{"formula": "Ga3Sb13", "sg": "P1", "xc": "ML-r2SCAN", "ν of the strongest IR band [cm⁻¹]": 152}
{"formula": "CdGeNP", "sg": "Cc", "xc": "ML-r2SCAN", "ν of the strongest IR band [cm⁻¹]": 560}
{"formula": "MgSc2ZrO6", "sg": "Ibca", "xc": "ML-r2SCAN", "ν of the strongest IR band [cm⁻¹]": 366}
{"formula": "Li2CuO2", "sg": "Immm", "xc": "ML-r²SCAN and HSE06", "ν of the strongest IR band [cm⁻¹]": 537}